triclinic Mg3V4Ag8Pd2 (No. 2)
functional: ML-r2SCAN meta-GGA
ρ(300 K): 41.0 uOhm cm

hexagonal YFe3Si2 (No. 194)
functional: ML-GGA-PBEsol
ρ(300 K): 24.8 uOhm cm

Mo2PtAl4Re2 (Pmmn)
functional: ML-GGA-PBEsol
ρ(300 K): 30.2 uOhm cm

cubic Y3Ru2Ge7 (No. 225)
functional: ML-r2SCAN meta-GGA
ρ(300 K): 92 uOhm cm

tetragonal Ti8Sn (No. 115)
functional: ML-GGA-PBEsol
ρ(300 K): 151 uOhm cm

trigonal Sc2SbH (No. 164)
functional: ML-r2SCAN meta-GGA
ρ(300 K): 39.2 uOhm cm

trigonal Li2Y2MgThTi3N8 (No. 156)
functional: ML-GGA-PBEsol
ρ(300 K): 58 uOhm cm

orthorhombic Zr2Nb2Te12MoRh2 (No. 25)
functional: ML-r2SCAN meta-GGA
ρ(300 K): 148 uOhm cm

orthorhombic dizirconium carbide (No. 74)
functional: ML-r2SCAN meta-GGA
ρ(300 K): 27.7 uOhm cm

Mg7Sc10Ga6Bi (Cmmm)
functional: ML-GGA-PBEsol
ρ(300 K): 68 uOhm cm

rhombohedral PtBi2Se (No. 166)
functional: ML-r2SCAN meta-GGA
ρ(300 K): 24.6 uOhm cm

hexagonal HfCrB4 (No. 191)
functional: ML-r2SCAN meta-GGA
ρ(300 K): 15.8 uOhm cm

tetragonal Ba3Sr22Al4In3Ag4 (No. 123)
functional: ML-GGA-PBEsol
ρ(300 K): 106 uOhm cm

Mn8B8Pd3W (P4/mmm)
functional: ML-r2SCAN meta-GGA
ρ(300 K): 51 uOhm cm

HoPtSn2 (Cmcm)
functional: ML-PBEsol + SOC
ρ(300 K): 34.5 uOhm cm

hexagonal In6PtSn2 (No. 189)
functional: ML-PBEsol + SOC
ρ(300 K): 26.7 uOhm cm

trigonal Ta3ZrV6Ge2 (No. 156)
functional: ML-r2SCAN meta-GGA
ρ(300 K): 138 uOhm cm

Mn2IrGe (P4/mmm)
functional: ML-r2SCAN meta-GGA
ρ(300 K): 36.9 uOhm cm

rhombohedral CuGeAsSe (No. 160)
functional: ML-PBEsol + SOC
ρ(300 K): 58 uOhm cm

monoclinic MoPt3P5 (No. 14)
functional: ML-PBEsol + SOC
ρ(300 K): 52 uOhm cm

trigonal Er2Tl3Ga (No. 156)
functional: ML-r2SCAN meta-GGA
ρ(300 K): 52 uOhm cm

Mn39FeGe9 (C2/m)
functional: ML-r2SCAN meta-GGA
ρ(300 K): 114 uOhm cm

tetragonal Ge4NiAl5 (No. 123)
functional: ML-GGA-PBEsol
ρ(300 K): 14.6 uOhm cm

orthorhombic Sr4S3 (No. 65)
functional: ML-r2SCAN meta-GGA
ρ(300 K): 40.7 uOhm cm

cubic NbZn7 (No. 225)
functional: ML-r2SCAN meta-GGA
ρ(300 K): 17.4 uOhm cm

SrGa4 (C2/m)
functional: ML-r2SCAN meta-GGA
ρ(300 K): 31.2 uOhm cm

cubic PaCu2In (No. 225)
functional: ML-GGA-PBEsol
ρ(300 K): 18.0 uOhm cm

rhombohedral La2Hf5Ta5Zn12 (No. 160)
functional: ML-r2SCAN meta-GGA
ρ(300 K): 76 uOhm cm

cubic LuY2 (No. 227)
functional: ML-r2SCAN meta-GGA
ρ(300 K): 73 uOhm cm

rhombohedral RbKCl (No. 160)
functional: ML-GGA-PBEsol
ρ(300 K): 11.8 uOhm cm

orthorhombic LaGa6 (No. 63)
functional: ML-PBEsol + SOC
ρ(300 K): 33.0 uOhm cm

rhombohedral La2NSe (No. 166)
functional: ML-r2SCAN meta-GGA
ρ(300 K): 43.4 uOhm cm